Estimates for ideal, clean interfaces

the NbIr(101) [P4/mmm]/barium germanate (001) [P212121] interface was studied in ML-r²SCAN+rVV10 (remark: this method failed a lab check: work of separation), where its work of separation equals 1.98 J/m^2. P63/mmc Ti3AlC2(0001) on Fm-3m Rb2O(111) was studied in ML-r²SCAN+rVV10 (remark: this method failed a lab check: work of separation), where its work of separation equals 0.36 J/m^2. Within ML-r²SCAN+rVV10, the cuprous ferrite (01-12) [R-3m]/CuRhO2(10-11) [R-3m] interface is found to have a work of separation of 2.2 J/m^2. the CuAu3(100) [Pm-3m]/V8N(100) [P42/mnm] interface was studied in ML-r²SCAN+rVV10, where its work of separation equals 4.18 J/m^2. Within ML-r²SCAN+rVV10, the ThRh3(111) [Pm-3m]/neodymium oxybromide (001) [P4/nmm] interface (remark: this method failed a lab check: work of separation) is found to have a work of separation of 0.58 J/m^2. Fm-3m KCl(100) on P-4m2 InGaSb2(100) [zincblende (110)] was studied in ML-r²SCAN+rVV10, where its work of separation equals 0.25 J/m^2. Pnma LaAsTe(001) on P63/mmc Li3P(10-10) was studied in ML-r²SCAN+rVV10, where its work of separation equals 1.36 J/m^2. the magnesium antimonate (100) [P42/mnm]/silver indium oxide (01-12) [R-3m] interface was studied in ML-r²SCAN+rVV10, where its work of separation equals 0.99 J/m^2.